Values estimated by a neural network for real and hypothetical materials (not simulated directly).

1. GdScO3(001) deposited on Bi2O2Se(101), lattice match 2: ML-r²SCAN+rVV10 with HSE06 band edges (remark: 4f levels left out) valence band discontinuity ΔE_v (positive if higher in the film) -1.41 eV
2. CaO2(001) deposited on AgGaSe2(110): ML-r²SCAN+rVV10 with HSE06 band edges valence band discontinuity ΔE_v (positive if higher in the film) -0.98 eV